# Estimates from a network trained on simulations (not simulated directly)

ML-r2SCAN+rVV10 with HSE06 band edges gives cubic CsH(111) on top of rhombohedral Bi2Te2Se(0001) an E_v(film) - E_v(substrate) of 0.76 eV.